Learned estimates of DFT results for possibly hypothetical materials:

compound  symmetry  theory  real relative permittivity (n² − k²) at 633 nm
ZrFe16Ni4Mo3  F-43m  ML-r2SCAN meta-GGA  -0.4
trigonal Sr3Ru2Au2P4  P-3m1, no. 164  ML-r2SCAN meta-GGA  2.4
monoclinic Au4SiAl  C2/c, no. 15  ML-r2SCAN meta-GGA  -12.6
monoclinic In8Ni2Sn2Au3  Pm, no. 6  ML-r2SCAN meta-GGA  -18.1
rhombohedral BaCa4ZrPt9Au3  R-3m, no. 166  ML-r2SCAN meta-GGA  -5.4
orthorhombic SrNiSn  Pnma, no. 62  ML-r2SCAN meta-GGA  -0.7
orthorhombic YMn2SiN  Cmcm, no. 63  ML-r2SCAN meta-GGA  3.3
FeNi9Ge2  P4/mmm  ML-r2SCAN meta-GGA  -14.9